Estimated by a model fitted to DFT

Formula & Theory & Remark & Work of separation [J/m²] \\
\hline
Nb(110)/O-terminated PtCoO2(0001) (delafossite type) interface & ML-estimated r2SCAN+rVV10 & this method has passed no lab check, and failed one on pairs that react & 5 \\
Au(111) on top of PtTe2(0001) & ML-estimated r2SCAN+rVV10 & - & 1.1 \\
PrH2(110) on top of ZrN(100) & ML-estimated r2SCAN+rVV10 & - & 1.4 \\
Mn2Au(103) on top of Gd3NbO7(111) & ML-estimated r2SCAN+rVV10 & this method failed a lab check: work of separation & 1.8 \\
Ti3Al(10-10) on top of SrS(100) & ML-estimated r2SCAN+rVV10 & this method failed a lab check: work of separation & 1.1 \\
Hf3AlN(001) on top of V2AlC(10-10) & ML-estimated r2SCAN+rVV10 & - & 2.6 \\
Ti3O(10-10) on top of ErMg(110) & ML-estimated r2SCAN+rVV10 & - & 2.6 \\
PtCoO2(0001) on top of ZrSi2(010) & ML-estimated r2SCAN+rVV10 & - & 6.2 \\
Nb5Se4(110) on top of BaMg2P2(10-11) & ML-estimated r2SCAN+rVV10 & this method failed a lab check: work of separation & 0.8 \\
rhombohedral InSe(0001) on top of SiO2(001) [I-42d] & ML-estimated r2SCAN+rVV10 & - & 0.6 \\
Na3P(10-10) on top of CuBS2(103) & ML-estimated r2SCAN+rVV10 & - & 1 \\
I4/mcm Ta2Ni(110) on Pnnm PtO2(100) & ML-estimated r2SCAN+rVV10 & this method failed a lab check: work of separation & 6.3 \\